{"compound": "WFeSeS3", "space_group": "P3m1", "method": "ML-r²SCAN+rVV10 and r²SCAN", "ν of the strongest IR band [cm^-1]": 315}